These calculated values have been blurred a little, so none is exact

| Crystal | Symmetry | Case | Functional | Remark | Result |
|---|---|---|---|---|---|
| monoclinic ZrO2 | - | strontium at a zirconium site beside nitrogen replacing an oxygen atom | approximate HSE06 | - | position of the -1/-3 level above the VBM 2.56 eV |
| zircon-type HfSiO4 | - | missing O atom beside B replacing a Si atom | approximate HSE06 | - | +2/+1 ionization level above the VBM 0.06 eV |
| monoclinic HfO2 | - | nearest-neighbor pair of Nb in place of one Hf atom and substitutional Ca on the Hf sublattice | approximate HSE06 | - | pair binding energy at total charge -1 0.86 eV |
| cubic Y2O3 | Ia-3 | Hf on Y's site next to interstitial O | approximate HSE06 | - | transition level above valence band (+1/-1) 1.82 eV |
| beta-Si3N4 | - | Mg-on-Si substitution and the Ge-on-Si substitution on neighbouring sites | approximate HSE06 | - | transition level above valence band (0/-1) 0.27 eV |
| alpha-quartz SiO2 | P3221 | nearest-neighbour pair of a single Ge atom replacing Si and B occupying one Si site | approximate HSE06 | - | binding energy (positive if they attract) (B_Si(0) + Ge_Si(0) → B_Si–Ge_Si(0)) 0.12 eV |
| fluorite CaF2 | - | F_i defect and interstitial F side by side | approximate HSE06 | - | ε(+1/0) above the valence band maximum 1.03 eV |
| rutile TiO2 | - | first-neighbour pair formed by F on the O sublattice and a vacant Ti site | approximate HSE06 | sensitive to the host's soft mode; F_O–v_Ti(+2) can rearrange into a lower defect; the host may rearrange around F_O–v_Ti(+2); a lower state of F_O–v_Ti(+2) may be missing; the host may rearrange around F_O–v_Ti(+1); F_O–v_Ti can rearrange into a lower defect | transition level above valence band (+2/+1) 0.43 eV |